Estimated by a model fitted to DFT

We ran estimated r2SCAN on vacancy-assisted Se on Ge sites (with V_Ge) carrying total charge 0 in germanium and found that its migration energy is 1.44 eV.
When As interstitial carrying total charge +5 in SrTiO3 (tetragonal) is calculated with surrogate r2SCAN, the diffusion barrier is 1.8 eV.
We ran ML-estimated r2SCAN on Cl on Si moving with a neighbouring V_Si, q = -1 in 4H-SiC and found that its activation energy for migration is 5.48 eV.
When the Pt interstitial with charge +4 in ZrSiO4 in I41/amd (zircon-type) is calculated with estimated r2SCAN, the migration barrier is 1.42 eV.
We ran estimated r2SCAN on interstitial Sn diffusion in Cu2O in Pn-3m (cuprite, charge +4) and found that its diffusion barrier is 1.06 eV.
We ran surrogate HSE06 on interstitially diffusing Cu in charge state 0 in YF3 in Pnma (orthorhombic) and found that its diffusion barrier is 0.69 eV.
When Ag_i in the 0 charge state in Al2O3 in C2/m (θ-phase) is calculated with surrogate HSE06, the hopping barrier for long-range diffusion is 0.18 eV.
We ran ML-predicted HSE06 on Cu_Si with a neighbouring V_Si with charge +1 in Si (diamond-cubic) and found that its migration barrier is 1.26 eV.